Properties predicted by machine learning for materials that may not exist (not calculations)

ordered BeSe0.8S0.2 (space group R3m, #160) by ML-HSE06 hybrid DFT -> estimated band gap 3.44 eV
Ba6PtTe2O12Cl2 (space group P-3m1), (01-16) surface, from the bulk band edges by ML-r2SCAN meta-GGA -> ionization potential 3.92 eV